Properties predicted by machine learning for real and hypothetical materials:

| crystal | symmetry | case | theory | remark | ionization potential [eV] |
|---|---|---|---|---|---|
| Rb2PdBr3Cl3(001) surface | No. 113 | from the bulk band edges | ML-hybrid DFT (HSE06) | - | 7.0 |
| Ac2MnAl2TeO10 | P-1 | (01-1) surface, from the bulk band edges | ML-r²SCAN+U | - | 5.2 |
| Ca3AlO4F(110) surface | No. 2 | from the bulk band edges | ML-hybrid DFT (HSE06) | - | 5.6 |
| MgAs2O6(21-30) surface | No. 162 | from the bulk band edges | ML-DFT (r2SCAN) | - | 8.6 |
| FeSc3O6(11-24) surface | No. 187 | from the bulk band edges | ML-hybrid DFT (HSE06) | - | 6.4 |
| Ba5Th4S13(100) surface | No. 139 | from the bulk band edges | ML-r²SCAN+rVV10 | - | 5.0 |
| Ca2HfSiO6(111) surface | No. 14 | from the bulk band edges | ML-r²SCAN+rVV10 | - | 6.9 |
| Ca2NiWO6(100) surface | No. 225 | from the bulk band edges | ML-hybrid DFT (HSE06) | - | 5.6 |
| BaCa5O6(101) surface | No. 12 | from the bulk band edges | ML-hybrid DFT (HSE06) | - | 4.5 |
| sodium ditellurite(100) surface | No. 15 | from the bulk band edges | ML-hybrid DFT (HSE06) | - | 5.9 |
| Ca2CoWO6(11-23) surface | No. 146 | from the bulk band edges | ML-hybrid DFT (HSE06) | - | 6.6 |
| erbium oxyfluoride(001) surface | No. 129 | from the bulk band edges | ML-hybrid DFT (HSE06) | 4f levels left out | 8.7 |
| Li3CoH6(100) surface | No. 62 | from the bulk band edges | ML-DFT (r2SCAN) | - | 5.2 |
| ZnGa2GeAs4(110) surface | No. 121 | from the bulk band edges | ML-hybrid DFT (HSE06) | - | 5.3 |
| InGaO3(10-11) surface | No. 194 | from the bulk band edges | ML-DFT (r2SCAN) | - | 6.2 |
| ordered Ba0.75Sr0.25O(10-11) surface | No. 167 | from the bulk band edges | ML-hybrid DFT (HSE06) | - | 3.8 |
| Ra2RuF8(010) surface | No. 12 | from the bulk band edges | ML-hybrid DFT (HSE06) | - | 7.2 |
| NaAgSe(302) surface | No. 62 | from the bulk band edges | ML-hybrid DFT (HSE06) | - | 4.8 |
| SrP2 | Cc | (010) surface, from the bulk band edges | ML-hybrid DFT (HSE06) | - | 3.4 |
| LaYMgO4(100) surface | No. 91 | from the bulk band edges | ML-hybrid DFT (HSE06) | - | 5.6 |
| Bi3AlS6(110) surface | No. 36 | from the bulk band edges | ML-hybrid DFT (HSE06) | - | 6.4 |
| Ba3InTe4Cl(112) surface | No. 140 | from the bulk band edges | ML-r²SCAN+rVV10 | - | 5.1 |
| melilite-type La2Be2GeO7(100) surface | - | from the bulk band edges | ML-hybrid DFT (HSE06) | - | 6.5 |
| SrHfSiO5(10-1) surface | No. 15 | from the bulk band edges | ML-DFT (r2SCAN) | - | 7.1 |